Machine-learning estimates, not calculations

cubic YPt2(111)/hexagonal MoP(0001) by ML-estimated r2SCAN+rVV10 → work of separation 4.2 J/m²
hexagonal Cd(10-11)/cubic K3OI(100) by ML-estimated r2SCAN+rVV10 (remark: this method failed a lab check: work of separation) → work of separation 0.99 J/m²
cubic NdMg2(110)/hexagonal Co(0001) by ML-estimated r2SCAN+rVV10 → work of separation 2.96 J/m²
cubic Na2Te(111)/cubic PbS(100) by ML-estimated r2SCAN+rVV10 → work of separation 0.41 J/m²
tetragonal Sm2O2Te(103)/rhombohedral TlBiTe2(0001) by ML-estimated r2SCAN+rVV10 → work of separation 0.34 J/m²
cubic SrS(100)/tetragonal Sr4As2O(001) by ML-estimated r2SCAN+rVV10 → work of separation 0.5 J/m²
hexagonal Lu(0001)/rhombohedral Sr2NI(0001) by ML-estimated r2SCAN+rVV10 (remark: this method failed a lab check: work of separation) → work of separation 0.6 J/m²
Pmmn CrSBr(001) on Cmc21 Si2N2O(100) by ML-estimated r2SCAN+rVV10 → work of separation 0.41 J/m²
trigonal Ti2O(0001)/trigonal GeO2(10-10) by ML-estimated r2SCAN+rVV10 (remark: this method failed a lab check: work of separation) → work of separation 5.2 J/m²
orthorhombic Y3Ge5(011)/cubic NbRh3(110) by ML-estimated r2SCAN+rVV10 → work of separation 4.28 J/m²
R-3m RbHoSe2(0001) on Fm-3m Ar(100) by ML-estimated r2SCAN+rVV10 → work of separation 0.07 J/m²
cubic MgO(100)/rhombohedral NaHoS2(10-14) by ML-estimated r2SCAN+rVV10 → work of separation 0.48 J/m²
monoclinic Ni3Sn4(100)/cubic Rh2P(100) by ML-estimated r2SCAN+rVV10 → work of separation 3.81 J/m²
cubic Rh(111)/monoclinic Ca3V2O8(100) by ML-estimated r2SCAN+rVV10 (remark: this method failed a lab check: work of separation) → work of separation 1.08 J/m²
orthorhombic La2TiO5(001)/orthorhombic Sr2Nb2O7(010) by ML-estimated r2SCAN+rVV10 → work of separation 1.46 J/m²
Fd-3m MgSc2S4(110) on Pnma GdGaO3(001) by ML-estimated r2SCAN+rVV10 → work of separation 1.37 J/m²